Predictions of a model fitted to DFT for materials that may not exist (not calculations)

Calculations on NaLa(SeO4)2 (I-4) with ML-r2SCAN yield a static relative permittivity of 12.
Calculations on amorphous germanium-arsenic-tellurium-selenium (41 at.% Ge, 13 at.% As, 37 at.% Te and 9 at.% Se) with ML-r²SCAN+rVV10 (remark: a learned potential made the glass) yield a mass per unit volume of 5.2 g/cc.
With ML-r2SCAN, we obtain for cubic Ru6Mo2B (Fm-3m, no. 225) an incompressibility of 313 GPa.
Calculations on the (101) surface of monoclinic CeRbGeS4 (P2_1/m, no. 11) with ML-r²SCAN+rVV10 yield an E_surf of 0.4 J/m^2.
With ML-r²SCAN+rVV10, we obtain for a-Ga24.9Al14.1Zn1.2O59.8 (remark: a learned potential made the glass) a formation energy per atom of -2.4 eV atom⁻¹.
Calculations on the (112) surface of tetragonal AgLaBa2 (P4mm, no. 99) with ML-r2SCAN yield a workfunction of 2.5 eV.
With ML-r²SCAN+rVV10, we obtain for a-Si25.1Zr12.4O37.5N25 (remark: a learned potential made the glass) a formation energy per atom of -2.3 eV atom⁻¹.
With ML-r²SCAN with hybrid band edges, we obtain for the a-Nd2O3/GaAs interface (remark: a learned potential made the glass; this method failed a lab check; 4f levels left out) an electron tunneling barrier of 1.7 eV.
Calculations on monoclinic Sm2GeLaO6 (P2_1/c, no. 14) with ML-r2SCAN yield an E_f of -3.2 eV atom⁻¹.
Calculations on the (112) surface of tetragonal V2Ag2Sr (I4/mmm, no. 139) with ML-r2SCAN yield a workfunction of 3.4 eV.
With ML-r2SCAN, we obtain for a dilute Si solute in hexagonal Pd (P6_3/mmc, no. 194) an impurity solution energy relative to its pure element of -1.9 eV.
Calculations on a neutral C vacancy in CeZrC2 (R-3m) (C-rich) with ML-r2SCAN yield a formation energy of 0.2 eV.
With ML-r2SCAN, we obtain for the (111) surface of cubic IrMnMoGe (F-43m, no. 216) a workfunction of 4.5 eV.
Calculations on P-4m2 CdZnTe2(100) [zincblende (110)] on R3c LiTaO3(11-20) with ML-r²SCAN+rVV10 with HSE06 band edges yield a VBO (CdZnTe2 − LiTaO3) of 3.4 eV.
With ML-r2SCAN, we obtain for Li4BaCa2Si2N6 (C2/m) a shear modulus of 65 GPa.
Calculations on Cd15PdTe15 (Pc) with ML-r2SCAN yield an estimated band gap E_g of 0.5 eV.
With ML-r²SCAN+rVV10 with HSE06 band edges, we obtain for the tetragonal CuAl2(110)/hexagonal MoS2(0001) interface (remark: this method failed a lab check) an n-type barrier height of 0.5 eV.
With ML-r²SCAN+rVV10, we obtain for monoclinic Ag3GaP2O8 (C2/m, no. 12) an incompressibility of 123 GPa.
Calculations on TiNiGa/AlAs(001) with ML-r2SCAN yield an interfacial energy σ of 0.9 J/m^2.
With ML-r²SCAN+rVV10, we obtain for monolayer WSSe (Se side down) on VN(100) an unrelaxed work of adhesion of 0.5 J/m^2.
With ML-r²SCAN+rVV10, we obtain for a Rh(100) contact to ML PdSe2 an unrelaxed work of adhesion of 3.1 J/m^2.
Calculations on the trigonal AgScSe2(0001)/orthorhombic Ca2Ge(011) heterojunction with ML-r²SCAN+rVV10 with HSE06 band edges yield a VBO (AgScSe2 − Ca2Ge) of -1.2 eV.
With ML-HSE06, we obtain for monoclinic Cs4BeRh3Ti3O16P (P2_1, no. 4) an estimated band gap E_g of 3.1 eV.
With ML-r2SCAN, we obtain for monoclinic ZnLaSrSbO6 (Pc, no. 7) (at 300 K) a phonon thermal conductivity of the isotopically pure crystal of 2.8 W m⁻¹ K⁻¹.